Zn(FeB)2 shows an ML-estimated shear modulus of around 100 GPa.
One useful number: GaCrF6 has an ML-estimated polycrystalline shear modulus of 47.0 GPa.
Datasheet — Mo5SiP2
ML-estimated isotropic shear modulus ........ 120 GPa
SbI2F3 is characterized by a room-temperature ML-estimated shear modulus of 10.4 GPa.
Na4YMgF9 — ML-estimated modulus of rigidity: 30 gigapascals